# Surrogate-model predictions for possibly hypothetical materials

ML-r²SCAN+rVV10 with HSE06 band edges gives NbC(100)/BiOI monolayer (remark: this method failed a lab check) an n-type Schottky barrier height of -0.58 eV.

ML-r²SCAN+rVV10 with HSE06 band edges gives VSe₂/ZrS₃ monolayer (remark: this method failed a lab check) an n-type Schottky barrier height of 0.55 eV.

ML-r²SCAN+rVV10 with HSE06 band edges predicts that VTe₂/HfSe₂ monolayer (remark: this method failed a lab check) has an n-type Schottky barrier height of 0.27 eV.

ML-r²SCAN+rVV10 with HSE06 band edges predicts that Zn(101̄0)/MoTe₂ monolayer (remark: this method failed a lab check) has an n-type Schottky barrier height of 0.61 eV.

ML-r²SCAN+rVV10 with HSE06 band edges predicts that TiN(100)/PtSe₂ monolayer (remark: this method failed a lab check) has an n-type Schottky barrier height of 0.49 eV.

ML-r²SCAN+rVV10 with HSE06 band edges gives Hf(0001)/WSSe monolayer (Se side down) (remark: this method failed a lab check) an n-type Schottky barrier height of 0.75 eV.

ML-r²SCAN+rVV10 with HSE06 band edges gives Pt₃Sn(111)/Bi₂Te₃ monolayer (remark: this method failed a lab check) an n-type Schottky barrier height of -0.49 eV.

ML-r²SCAN+rVV10 with HSE06 band edges gives monolayer BiOBr on Ti2CCl2 (remark: this method failed a lab check) an n-type Schottky barrier height of -0.09 eV.

ML-r²SCAN+rVV10 with HSE06 band edges predicts that Sn(100)/BiOBr monolayer (remark: this method failed a lab check) has an n-type Schottky barrier height of -0.33 eV.

ML-r²SCAN+rVV10 with HSE06 band edges predicts that Ga(010)/SnSe₂ monolayer (remark: this method failed a lab check) has an n-type Schottky barrier height of 0.37 eV.

ML-r²SCAN+rVV10 with HSE06 band edges predicts that As(0001)/GeS monolayer (remark: this method failed a lab check) has an n-type Schottky barrier height of 1.28 eV.

ML-r²SCAN+rVV10 with HSE06 band edges predicts that Hf(101̄0)/Bi₂Se₃ monolayer (remark: this method failed a lab check) has an n-type Schottky barrier height of -0.46 eV.